Estimated by a model fitted to DFT

- film of Na(100) on TaB(001): ML-estimated r2SCAN+rVV10 work of separation 1.36 J m-2
- Ni(111)/Al-terminated Ti2AlN(0001): ML-estimated r2SCAN+rVV10 (remark: this method has passed no lab check, and failed one on pairs that react) work of separation 4.45 J m-2
- film of ZrSi(010) on trigonal La2O3(0001): ML-estimated r2SCAN+rVV10 (remark: this method failed a lab check: work of separation) work of separation 1.2 J m-2
- film of trigonal SiO2(10-11) on BaMg2Bi2(0001): ML-estimated r2SCAN+rVV10 work of separation 1.91 J m-2
- film of HoS(100) on ZrTe3(10-1): ML-estimated r2SCAN+rVV10 work of separation 1.07 J m-2
- I41/amd TiO2(101) on Pnma YCrO3(110): ML-estimated r2SCAN+rVV10 work of separation 1.38 J m-2
- film of Cu3Au(110) on monoclinic MoO2(10-1): ML-estimated r2SCAN+rVV10 work of separation 1.26 J m-2
- film of PrMg2(100) on Gd2BiO2(001): ML-estimated r2SCAN+rVV10 work of separation 2.4 J m-2